Machine-learning estimates, not calculations

Task: estimate the estimated r2SCAN result for hydrogen migration by the interstitial mechanism in In2O3 (Ia-3) (bixbyite, charge -1).
Answer: kinetic barrier to long-range diffusion 1.41 eV

Task: estimate the surrogate r2SCAN result for the +1 state of the B interstitial in wurtzite ZnO.
Answer: migration barrier 1.15 eV

Q: What does ML-estimated HSE06 give for Ba substituting for Si with As occupying one N site as its nearest neighbour in β-Si3N4?
A: The fixed-charge binding energy (q = 0) is 2.58 eV.

Q: What does surrogate HSE06 give for a Si_N substitution beside Lu on the Ga site in wurtzite GaN?
A: The neutral complex dissociation energy is -0.05 eV.

Task: estimate the ML-HSE06 result for Nb on Ga's site next to a vacancy of O in beta-Ga2O3 (C2/m).
Answer: reaction energy gain for Nb_Ga(+2) + v_O(+2) → Nb_Ga–v_O(+4) -1.27 eV

Q: What does estimated r2SCAN give for the +3 state of the Ni interstitial in rutile TiO2?
A: The migration barrier is 1 eV.

Task: estimate the ML-predicted HSE06 result for C substituting for Ge and the Mo-on-Ge substitution on neighbouring sites in quartz-type GeO2.
Answer: binding energy of the +1 complex 0.66 eV

Task: estimate the surrogate HSE06 result for the first-neighbour pair formed by the Y-on-Si substitution and the Cu_i defect in α-quartz SiO2 (remark: shallow levels aren't counted).
Answer: 0/-2 thermodynamic level below the CBM 1.08 eV

Task: estimate the ML-estimated HSE06 result for the nearest-neighbour configuration of the Se_As substitutional defect and an interstitial Cu atom in zinc-blende GaAs.
Answer: binding energy with the Fermi level at the conduction band's bottom 0.58 eV

Q: What does estimated HSE06 give for the 1NN complex of Sb at a site normally held by Al with a single N interstitial in wurtzite AlN?
A: The binding energy with pair and constituents neutral is 2.29 eV.

Task: estimate the surrogate HSE06 result for the Ni_In-S_P complex in zinc-blende InP.
Answer: equilibrium binding energy at the valence band's top 0.15 eV

Task: estimate the ML-predicted r2SCAN result for the -1 state of B(Cd) diffusing via V(Cd) in zinc-blende CdTe.
Answer: migration barrier 2.02 eV

Q: What does ML-predicted HSE06 give for the Be_i defect directly beside Ag substituting for Si in zinc-blende SiGe (an ordered alloy)?
A: The Fermi-level-dependent binding energy at the conduction band's bottom is 0.7 eV.

Task: estimate the ML-estimated HSE06 result for a tin atom occupying a carbon site next to a hydrogen interstitial in 4H-SiC.
Answer: stabilization energy of the pair in Sn_C(+1) + H_i(+1) → Sn_C–H_i(+2) 0.17 eV

Task: estimate the estimated HSE06 result for substitutional sulfur on the molybdenum sublattice beside a Be_Mo substitution in bulk 2H-MoS2.
Answer: energy gain upon Be_Mo(-1) + S_Mo(0) → Be_Mo–S_Mo(-1) 0.76 eV

Q: What does surrogate HSE06 give for a vacancy left by a missing O atom and one Lu atom in place of a host Hf atom side by side in HfO2 (Pca21)?
A: The binding energy of the pair in charge state -1 is 0.03 eV.